Estimates for ideal, clean interfaces

ML-estimated r2SCAN+rVV10 run on Fe4N(111) on top of ZrIr3(100) finished: interface separation energy = 5.74 J/m^2
ML-estimated r2SCAN+rVV10 run on MoP(10-11) on top of VB(010) finished: interface separation energy = 5.02 J/m^2
ML-estimated r2SCAN+rVV10 run on ZrRu(100) on top of In2Ge2O7(010) (remark: this method failed a lab check: work of separation) finished: interface separation energy = 3.13 J/m^2
ML-estimated r2SCAN+rVV10 run on LiYF4(112)–Pd(001) interface (remark: this method failed a lab check: a work of adhesion's change between two substrates) finished: work of interfacial separation per unit area = 0.54 J/m^2
ML-estimated r2SCAN+rVV10 run on Co2MnGa(110) on top of Hf5Si3(10-10) finished: interface separation energy = 4.16 J/m^2
ML-estimated r2SCAN+rVV10 run on HgCdO2(11-1) on top of BiO2(11-1) finished: interface separation energy = 0.74 J/m^2
ML-estimated r2SCAN+rVV10 run on Ca2Ta2O7(110) on top of ZnTe(110) finished: interface separation energy = 0.39 J/m^2
ML-estimated r2SCAN+rVV10 run on IrO2(110) on top of AlB2-type YSi2(10-10) finished: interface separation energy = 3.45 J/m^2
ML-estimated r2SCAN+rVV10 run on N-terminated tungsten carbide-structured TaN(0001)–Mg(0001) interface (remark: this method has passed no lab check, and failed one on pairs that react) finished: work of interfacial separation per unit area = 4.37 J/m^2
ML-estimated r2SCAN+rVV10 run on NbO(100) on top of Ni3Sn4(001) finished: interface separation energy = 2.9 J/m^2
ML-estimated r2SCAN+rVV10 run on Nb3Si2(110) on top of NiSb(0001) finished: interface separation energy = 4.18 J/m^2
ML-estimated r2SCAN+rVV10 run on TiSi2(010) (Fddd) on top of Tl(10-11) finished: interface separation energy = 1.22 J/m^2
ML-estimated r2SCAN+rVV10 run on ZnSe(100) on top of NaBr(100) finished: interface separation energy = 0.43 J/m^2
ML-estimated r2SCAN+rVV10 run on ZrNi3(10-10) on top of CrBr3(0001) (remark: this method failed a lab check: work of separation) finished: interface separation energy = 0.67 J/m^2
ML-estimated r2SCAN+rVV10 run on SrAg5(10-10) on top of MoSi2(001) finished: interface separation energy = 2.06 J/m^2
ML-estimated r2SCAN+rVV10 run on TaS3(10-1) on top of Ag3PS4(010) (remark: this method failed a lab check: work of separation) finished: interface separation energy = 0.3 J/m^2
ML-estimated r2SCAN+rVV10 run on TiAl3(001) on top of Rb2Se(110) (remark: this method failed a lab check: work of separation) finished: interface separation energy = 0.75 J/m^2
ML-estimated r2SCAN+rVV10 run on Fd-3m HfW2(100) on Fd-3m HfMo2(100) finished: interface separation energy = 7.34 J/m^2
ML-estimated r2SCAN+rVV10 run on Cu(110) on top of MgPd(110) finished: interface separation energy = 2.85 J/m^2
ML-estimated r2SCAN+rVV10 run on RbSmS2(0001) on top of CuBr(111)A finished: interface separation energy = 0.45 J/m^2
ML-estimated r2SCAN+rVV10 run on Sr2Nb5O9(001) on top of ScPd3(100) finished: interface separation energy = 2.19 J/m^2
ML-estimated r2SCAN+rVV10 run on YbIn(111) on top of TlCl(110) (remark: this method failed a lab check: work of separation) finished: interface separation energy = 0.88 J/m^2
ML-estimated r2SCAN+rVV10 run on Cmcm Hf3AlN(001) on P63/mmc CuScO2(10-10) (remark: this method failed a lab check: work of separation) finished: interface separation energy = 2.31 J/m^2
ML-estimated r2SCAN+rVV10 run on P6/mmm YSi2(10-11) on P42/mnm MoO2(100) finished: interface separation energy = 1.46 J/m^2
ML-estimated r2SCAN+rVV10 run on P63/mmc Zr(0001) on P63/mmc Ru(10-11) finished: interface separation energy = 5.45 J/m^2
ML-estimated r2SCAN+rVV10 run on NdZn(110) on top of Y2C3(110) finished: interface separation energy = 1.86 J/m^2
ML-estimated r2SCAN+rVV10 run on Fm-3m Co(111) on Pa-3 PdSb2(111) finished: interface separation energy = 2.5 J/m^2
ML-estimated r2SCAN+rVV10 run on LaRu2(100) on top of ZnSe(100) (remark: this method failed a lab check: work of separation) finished: interface separation energy = 2.29 J/m^2
ML-estimated r2SCAN+rVV10 run on ScPt3(100) on top of CsAu(100) (remark: this method failed a lab check: work of separation) finished: interface separation energy = 1.56 J/m^2
ML-estimated r2SCAN+rVV10 run on VNi3(112) on top of ZrSi2(010) finished: interface separation energy = 4.86 J/m^2
ML-estimated r2SCAN+rVV10 run on WC(10-11) on top of GaAs(110) (remark: this method failed a lab check: work of separation) finished: interface separation energy = 2.26 J/m^2
ML-estimated r2SCAN+rVV10 run on YB4(100) on top of Y2BiO2(101) finished: interface separation energy = 2.5 J/m^2